Estimated by a model fitted to DFT

{"compound": "SrCO₃(101)/SrSb₂O₆(101̄2) interface", "method": "ML-estimated r2SCAN+rVV10", "work per unit area to separate the interface into two free surfaces [J/m^2]": 1.14}
{"compound": "Re(0001) on CaMoO4(001) (scheelite structure)", "method": "ML-estimated r2SCAN+rVV10", "remark": "this method failed a lab check: a work of adhesion's change between two substrates", "reversible work per unit area to separate the interface into two free surfaces [J/m^2]": 1.09}
{"compound": "Cd(101̄1)/K₃OI(100) interface", "method": "ML-estimated r2SCAN+rVV10", "remark": "this method failed a lab check: work of separation", "work per unit area to separate the interface into two free surfaces [J/m^2]": 0.99}
{"compound": "Nb₂GaC(101̄0)/Pd(111) interface", "method": "ML-estimated r2SCAN+rVV10", "work per unit area to separate the interface into two free surfaces [J/m^2]": 3.27}
{"compound": "Y₃Ge₅(010)/Pt(111) interface", "method": "ML-estimated r2SCAN+rVV10", "work per unit area to separate the interface into two free surfaces [J/m^2]": 3.46}
{"compound": "VB₂(101̄1)/CaAgP(101̄0) interface", "method": "ML-estimated r2SCAN+rVV10", "remark": "this method failed a lab check: work of separation", "work per unit area to separate the interface into two free surfaces [J/m^2]": 2.1}
{"compound": "I4/mcm V5Si3(100) on P6/mmm ScB2(10-11)", "method": "ML-estimated r2SCAN+rVV10", "work per unit area to separate the interface into two free surfaces [J/m^2]": 4.14}
{"compound": "Ir(100)/SnSe(100) [Pnma] interface", "method": "ML-estimated r2SCAN+rVV10", "remark": "this method failed a lab check: work of separation", "work per unit area to separate the interface into two free surfaces [J/m^2]": 2.09}
{"compound": "Li₂CN₂(101)/monoclinic HfO₂(101̄) interface", "method": "ML-estimated r2SCAN+rVV10", "work per unit area to separate the interface into two free surfaces [J/m^2]": 1.09}
{"compound": "Ca₃GeO(121)/GaP(110) interface", "method": "ML-estimated r2SCAN+rVV10", "work per unit area to separate the interface into two free surfaces [J/m^2]": 1.14}
{"compound": "VNi₃(001)/HfH₂(101) interface", "method": "ML-estimated r2SCAN+rVV10", "work per unit area to separate the interface into two free surfaces [J/m^2]": 3.59}
{"compound": "Cmcm ZrSi2(010) on I41/a SrWO4(112)", "method": "ML-estimated r2SCAN+rVV10", "remark": "this method failed a lab check: work of separation", "work per unit area to separate the interface into two free surfaces [J/m^2]": 1.45}
{"compound": "NiSi(111)/HoHg(110) interface", "method": "ML-estimated r2SCAN+rVV10", "work per unit area to separate the interface into two free surfaces [J/m^2]": 3.06}
{"compound": "Sb(0001)/Li₃P(101̄0) interface", "method": "ML-estimated r2SCAN+rVV10", "remark": "this method failed a lab check: work of separation", "work per unit area to separate the interface into two free surfaces [J/m^2]": 0.41}
{"compound": "Ti₃AlC₂(0001)/CoGa(110) interface", "method": "ML-estimated r2SCAN+rVV10", "work per unit area to separate the interface into two free surfaces [J/m^2]": 4.36}
{"compound": "ZnAl₂O₄(110)/LiF(100) interface", "method": "ML-estimated r2SCAN+rVV10", "work per unit area to separate the interface into two free surfaces [J/m^2]": 0.75}
{"compound": "Ba(110)–TaB(101) (CrB type) interface", "method": "ML-estimated r2SCAN+rVV10", "remark": "this method has passed no lab check, and failed one on pairs that react", "reversible work per unit area to separate the interface into two free surfaces [J/m^2]": 1.75}
{"compound": "Rh(110)/PtSn(101̄1) interface", "method": "ML-estimated r2SCAN+rVV10", "work per unit area to separate the interface into two free surfaces [J/m^2]": 3.72}
{"compound": "K₂Se(111)/SnS₂(0001) interface", "method": "ML-estimated r2SCAN+rVV10", "work per unit area to separate the interface into two free surfaces [J/m^2]": 0.27}
{"compound": "TiH₂(101)/Ti₅Al₂C₃(0001) interface", "method": "ML-estimated r2SCAN+rVV10", "work per unit area to separate the interface into two free surfaces [J/m^2]": 3.87}
{"compound": "Fm-3m Pb(100) on Pbcn Mo2C(101)", "method": "ML-estimated r2SCAN+rVV10", "work per unit area to separate the interface into two free surfaces [J/m^2]": 2.26}
{"compound": "P63/mmc Sr(0001) on Cmcm ZrSi2(021)", "method": "ML-estimated r2SCAN+rVV10", "work per unit area to separate the interface into two free surfaces [J/m^2]": 1.95}
{"compound": "LiPd(101̄0)/InPO₄(001) interface", "method": "ML-estimated r2SCAN+rVV10", "remark": "this method failed a lab check: work of separation", "work per unit area to separate the interface into two free surfaces [J/m^2]": 1.81}
{"compound": "InGaAs₂(100) [zincblende (110)]/CuAlTe₂(001) interface", "method": "ML-estimated r2SCAN+rVV10", "work per unit area to separate the interface into two free surfaces [J/m^2]": 0.79}